Source of all values: a machine-learned model estimating the named method's output, not calculations or measurements. Some random noise has been added.

The predicted dopant segregation energy (best interface site relative to the semiconductor interior, negative if the interface is preferred) for an interface between YPb3 (relaxed from COD 1522335) and Ge(001) containing B on the Ge sublattice (remark: an idealized interface), using ML-r2SCAN, is about -0.71 eV.
With ML-r2SCAN, the best-site segregation energy (interface minus semiconductor interior) for the Mg-on-Si substitution in the interfacial region of Cu2As/Si(001) (remark: an idealized interface) is -1.38 eV.
Estimated dopant segregation energy for a single B atom replacing Si placed at the CuS2 (relaxed from COD 9000742)-on-Si(001) interface (remark: an idealized interface) (ML-r2SCAN): -1.1 eV.
The ML-r2SCAN segregation energy per dopant atom for a single S interstitial at the buried interface of PdGa5-covered Si(001) (remark: an idealized interface) is -3.51 eV.
In this work, the energy of segregation (dopant at the optimal interface site minus dopant in the semiconductor) for Sb at a site normally held by Ge located at the Ge(001)/TaMoN boundary (remark: an idealized interface) at the ML-r2SCAN level is -1.31 eV.
The interfacial dopant segregation energy for W at an interstitial site at the interface of amorphous Y2O3 on Si(001) (remark: an idealized interface; a learned potential made the glass), according to ML-r2SCAN, is about -0.2 eV.
ML-r2SCAN minimum segregation energy (interface minus semiconductor interior, at the most favourable site) for the Ag interstitial at the interface of ReSi (relaxed from COD 4124670) on SiGe(001) (remark: an idealized interface): -2.01 eV.
System: interstitial Ta located at the Ge(111)/Ir2Si boundary (remark: an idealized interface); functional: ML-r2SCAN; interfacial segregation energy: about -3.7 eV.
Note on substitutional N at the interface of Hf5Ga3 on SiGe(001) (remark: an idealized interface): interfacial segregation energy (energy at the preferred interface site, taking the semiconductor interior as zero) with ML-r2SCAN is -4.9 eV.
